Estimates only: a machine-learned model predicted what each named method would give, and no value below is a calculation or measurement. Some random noise has been added.

Method: ML-predicted HSE06; property: incremental interstitial binding energy; structure: an interstitial Pt atom added to the B3V cluster in germanium (remark: all defects neutral); value: 3.9 eV.
ML-predicted HSE06 puts the neutral binding energy (referenced to the two isolated neutral defects, positive if pairing is favoured) for the nearest-neighbour pair of interstitial F and an extra Al atom between lattice sites in SiGe, ordered as zinc blende (the real alloy is random) at 1.3 eV.
ML-predicted HSE06 puts the pairing energy (isolated neutral defects minus neutral pair, positive if bound) for substitutional Co on the Ge site immediately neighbouring Co at an interstitial site in Ge at 1.6 eV.
[ML-predicted HSE06] The binding energy for the Fe interstitial with a single Sb atom replacing Ge as its nearest neighbour in SiGe, ordered as zinc blende (the real alloy is random) (remark: all defects neutral) is 0.4 eV.
Turning to a single Zr interstitial trapped by the vacancy-centred BiV cluster in Si, the ML-predicted HSE06 neutral-interstitial binding energy amounts to about 2.83 eV.
Note on a monovacancy with two Zn and two Si substituted in its first shell in germanium: total binding energy (fully separated minus clustered, neutral charge states throughout) with ML-predicted HSE06 is 2.2 eV.
With the ML-predicted HSE06 functional, the neutral-pair binding energy for one C atom in an interstitial position with the Ti_i defect as its nearest neighbour in Ge (Fd-3m) works out to 1.8 eV.
Q: What is the ML-predicted HSE06 neutral-state binding energy for an interstitial Ru atom and B at an interstitial site on neighbouring sites in Si (Fd-3m)? A: 2.1 eV.
Within ML-predicted HSE06, the neutral-interstitial binding energy for a single Ag interstitial attached to the dopant-decorated vacancy Al3V in germanium comes to 3.5 eV.
The entry for the vacancy-centred P3ZnV cluster in germanium (remark: all defects neutral) records the ML-predicted HSE06 total cluster binding energy as 5.4 eV.
Evaluating the pair dissociation energy (energy needed to split the neutral pair into isolated neutral defects) for one Cr atom in place of a host Ge atom and the C_i defect side by side in SiGe, ordered as zinc blende (the real alloy is random) with ML-predicted HSE06 gives 2.77 eV.
With exchange and correlation described by ML-predicted HSE06, the total neutral-cluster binding energy for a vacancy whose nearest neighbours include two C and two N in silicon is about 6.6 eV.
The binding energy (drop in energy from two distant neutral defects to one neutral pair) for the first-neighbour pair formed by the F-on-Ge substitution and Ca at a site normally held by Ge in Ge (Fd-3m), according to ML-predicted HSE06, is 3.4 eV.
[ML-predicted HSE06] The binding energy (neutral pair relative to its separate neutral parts, positive if bound) for a complex of the Ge monovacancy and the Zr_i defect at nearest-neighbour separation in SiGe is 2.9 eV.
With ML-predicted HSE06, the neutral-interstitial binding energy for the defect in Ge made by adding one Cu atom in an interstitial position to the dopant-decorated vacancy Mg2V is about 1.62 eV.
In the ML-predicted HSE06 description of the Co_Si substitutional defect immediately neighbouring one O atom in place of a host Si atom in Si, the pair binding strength (energy by which the neutral pair lies below its separate neutral constituents) is 1.66 eV.
The table lists the ML-predicted HSE06 pair stabilization energy (energy saved by combining two neutral defects into a neutral complex) for a complex of one N atom in place of a host Si atom and an extra Ag atom between lattice sites at nearest-neighbour separation in SiGe, ordered as zinc blende (the real alloy is random) as about 0.93 eV.
System: Sc at an interstitial site held at a dopant-vacancy complex of composition Ge2V in silicon (remark: all defects neutral); functional: ML-predicted HSE06; interstitial-to-cluster binding energy: 2.93 eV.
